Machine-learning estimates, not calculations

crystal & functional & remark & work of separation [J/m²] \\
\hline
rhombohedral LaAlO$_{3}$(11-20) with a monoclinic InTaO$_{4}$(110) overlayer & ML-predicted r2SCAN+rVV10 & - & 1.7 \\
P-6m2 WN(10-10) on Pbcm TlF(100) & ML-predicted r2SCAN+rVV10 & this method failed a lab check: work of separation & 0.48 \\
half-Heusler ThNiSn(110) with a cubic TiW(110) [bcc (110)] overlayer & ML-predicted r2SCAN+rVV10 & this method failed a lab check: work of separation & 3.5 \\
t-ZrO$_{2}$(001) with a cubic Ti$_{2}$C(110) overlayer & ML-predicted r2SCAN+rVV10 & this method failed a lab check: work of separation & 2.26 \\